A fitted model's guesses for real and hypothetical materials (not calculations)

[ML-hybrid DFT (HSE06)] Zn3Fe3CoF18 in P2_1/c: estimated bandgap = 3.8 eV
[ML-r2SCAN with HSE06 band edges] Al3Si2P3 in R3m, hafnium substitutional on aluminum (Hf_Al) (remark: further charges may be stable): E(0/+1) - E_VBM = 1.3 eV
[ML-DFT (r2SCAN)] CsAg in P213, (110) surface: surface energy = 0.1 J m⁻²
[ML-DFT (r2SCAN)] TaNi in Pm-3m, (221) surface: work function = 4.2 eV
[ML-r2SCAN with hybrid band edges] amorphous Al0.8Ta0.2O1.46N0.16 on InAlAs2 (remark: a learned potential made the glass; this method failed a lab check): conduction-band offset ΔEc (barrier for electrons) = 1.6 eV
[ML-r2SCAN+rVV10 with HSE06 band edges] CdSbP in C2, lead substitutional on phosphorus (Pb_P), in the growth limit that most favours this defect (remark: further charges may be stable): energy of defect formation with the Fermi level at the gap centre = 1.3 eV
[ML-DFT (r2SCAN)] (100)-oriented SmCrO4F surface in P2_1/c, from the bulk band edges (remark: 4f levels left out): ionization potential = 8.8 eV
[ML-DFT (r2SCAN)] Ca2Rh3AuGa4 in P-4m2: plasma frequency = 4.2 eV
[ML-hybrid DFT (HSE06)] indium monosulfide (InS) in I4/mmm, (211) slab, from the bulk band edges: ionization potential = 5.0 eV
[ML-r2SCAN+D3] non-crystalline Ge45Si15Te18Se22 (at.%) (remark: a learned potential made the glass): formation energy E_f = 0.0 eV atom⁻¹
[ML-DFT (r2SCAN)] (001)-oriented Mg8N surface in Cmcm: surface energy = 0.7 J m⁻²
[an ML model of the study of a defect (r2SCAN, against HSE06's band edges)] orthorhombic PbZrO3, Pr on Pb's site (remark: further charges may be stable): defect formation energy at mid-gap under the most favorable growth conditions = -0.1 eV
[ML-r2SCAN+rVV10] GeLu2Se4 homobilayer (remark: this method failed a lab check): work of separation W_sep = 0.31 J m⁻²
[ML-DFT (r2SCAN)] CaTbZn4Cu8Pd in P3: plasma frequency = 4.6 eV
[ML-DFT (r2SCAN)] (111)-oriented PdRu3 surface in I4/mmm: work function = 4.7 eV
[ML-r2SCAN+rVV10] Na2S2 in P-62m, Na and S on each other's sites, charge: 0: formation energy of a close antisite pair = 3.5 eV
[ML-DFT (r2SCAN)] Y5P4Se in C2/m, (20-1) surface: work function = 3.2 eV
[ML-HSE06 + SOC] Zn0.1875Cd0.8125Se/In0.375Al0.625As on InP(001) (remark: this method failed a lab check): valence-band edge of Zn0.1875Cd0.8125Se above that of In0.375Al0.625As = -0.5 eV
[ML-r2SCAN+rVV10 with HSE06 band edges] CaMg2As2(0001) [P-3m1]/LiC(112) [Immm] interface, coincidence cell 2: valence-band edge of CaMg2As2 above that of LiC = 3.2 eV
[ML-r2SCAN+rVV10] PbTb2Si2Se8 in C2/c: εs = 18
[ML-r2SCAN+rVV10] Rb4MgF6 in R-3c: estimated bandgap = 6.6 eV
[ML-r2SCAN and r2SCAN+rVV10] HfCu3Au5Se6 in P-3m1: εs = 13
[ML-r2SCAN+rVV10] Li(110) [Im-3m]/Al(100) [Fm-3m] interface, coincidence cell 4 (remark: this method failed a lab check): W_sep = 1.7 J m⁻²
[ML-r2SCAN+rVV10] amorphous Si23.6La4.9Al4.9Mg4.1O55.6N6.9 (remark: a learned potential made the glass): E = 93 GPa